Crystal	Symmetry	Method	Bulk elastic modulus [GPa]
Sr3MgGe2	Ibam	ML-r²SCAN+rVV10	33.7
ordered W0.5Mo0.5O3	R3	ML-r²SCAN+U	41.4
ordered Ti1.5Zr0.5Pt	P-3m1	ML-DFT (r2SCAN)	166
PrRu3Mn2	P6/mmm	ML-DFT (r2SCAN)	144